{"formula": "Co₄Al₂₁", "sg": "Cmce", "xc": "ML-r2SCAN", "E_f [eV per atom]": -0.24}
{"formula": "La₀.₅Y₀.₅Al₀.₅Sc₀.₅O₃/SrSnO₃ heterojunction grown on KTaO₃(001)", "xc": "an ML model of a dielectric-dependent hybrid + SOC", "remark": "this method failed a lab check", "Ev(first layer) - Ev(second layer) [eV]": 0.69}
{"formula": "TiSbCO₅", "sg": "C2/m", "xc": "ML-r2SCAN+U", "remark": "without LO-TO splitting", "highest-frequency Γ mode without LO–TO splitting [1/cm]": 1627}
{"formula": "Mg deposited on 4H-SiC(0001̄)", "xc": "ML-r2SCAN", "interfacial energy [J/m^2]": 1.08}
{"formula": "Hf₉Ta₁₂Co₅Sn₄Mo₆", "sg": "P6̄m2", "xc": "ML-r2SCAN", "predicted energy gap [eV]": 0.00}
{"formula": "InAs/a-Ga₀.₉Hf₀.₁O₁.₃₃N₀.₁₅ interface", "xc": "ML-r2SCAN with hybrid band edges", "remark": "a learned potential made the glass; this method failed a lab check", "ΔEc (barrier for electrons) [eV]": 1.48}
{"formula": "Cu(100)–ML α-In₂Se₃ (octahedral In down) interface", "xc": "ML-r2SCAN+rVV10 with HSE06 band edges", "remark": "this method failed a lab check", "electron injection barrier [eV]": -0.44}
{"formula": "BaAg2GeS4", "sg": "P3121", "case": "Ag on Ge's site, in the growth that favours it most", "xc": "ML-r2SCAN with HSE06 band edges", "remark": "further charges may be stable", "energy of defect formation with the Fermi level at the gap centre [eV]": 1.23}
{"formula": "LiYMgWN₄", "sg": "Pna2₁", "xc": "ML-r2SCAN", "B0 [GPa]": 97}
{"formula": "Y2Mo3O12", "sg": "Pbcn", "case": "O vacancy", "xc": "ML-DD-RSH-CAM", "remark": "further charges may be stable", "E(0/+1) - E_VBM [eV]": 5.81}
{"formula": "BiSnO₂Br", "sg": "Cmcm", "xc": "ML-r2SCAN+rVV10", "hole effective mass [m₀]": 1.44}
{"formula": "HfZr7W4O16(PO4)8", "sg": "P1", "xc": "ML-HSE06", "predicted energy gap [eV]": 4.94}
{"formula": "non-crystalline Si₂₀.₇Hf₁₁.₉Al₅.₇O₃₇.₆N₂₄.₁", "xc": "ML-r2SCAN+rVV10", "remark": "a learned potential made the glass", "Young's modulus [GPa]": 145}
{"formula": "P-3m1 PdTe2(0001) on Cm ScAl3N4(010) [wurtzite (11-20)]", "xc": "ML-r2SCAN+rVV10 with HSE06 band edges", "remark": "this method failed a lab check", "electron injection barrier [eV]": 3.02}
{"formula": "CoNiCu₄", "sg": "P4/mmm", "xc": "ML-r2SCAN", "remark": "without LO-TO splitting", "highest-frequency Γ mode without LO–TO splitting [1/cm]": 283}
{"formula": "W₂MoSe₄O₂", "sg": "P3m1", "xc": "ML-r2SCAN+rVV10", "hole effective mass [m₀]": 0.92}
{"formula": "CdSiSb₂", "sg": "I4̄2d", "xc": "ML-r2SCAN+rVV10", "direction-averaged phonon thermal conductivity of the isotopically pure crystal at 300 K from the Boltzmann transport equation with r2SCAN [W/mK]": 6.0}
{"formula": "CuGaAl₄Se₈", "sg": "P4̄2m", "xc": "ML-r2SCAN", "E_f [eV per atom]": -0.87}
{"formula": "NaBa3US6", "sg": "R-3c", "case": "neutral S vacancy, S-rich", "xc": "ML-r2SCAN+rVV10", "ΔEf [eV]": 3.73}
{"formula": "Y₂IrPtIn₄", "sg": "Amm2", "case": "In and Y on each other's sites, charge: 0", "xc": "ML-r2SCAN", "energy required to interchange two atoms on nearby lattice sites [eV]": 1.52}
{"formula": "Ag(001)/YB-terminated YB₂(112̄1)", "xc": "ML-r2SCAN+rVV10", "remark": "this method failed a lab check", "work of separation (WoS) [J/m^2]": 2.17}
{"formula": "Cr₂FeAsIr₃", "sg": "Fm3̄m", "case": "As and Cr on each other's sites, charge: 0", "xc": "ML-r2SCAN", "energy required to interchange two atoms on nearby lattice sites [eV]": 1.39}
{"formula": "Li₂CoGeO₄", "sg": "Pc", "xc": "ML-PBEsol+U", "remark": "without LO-TO splitting", "highest-frequency Γ mode without LO–TO splitting [1/cm]": 740}
{"formula": "non-crystalline aluminum-silver-antimony-tellurium (29 at.% Al, 5 at.% Ag, 9 at.% Sb and 57 at.% Te)", "xc": "ML-r2SCAN+rVV10", "remark": "a learned potential made the glass", "mass density (ρ) [g cm⁻³]": 5.15}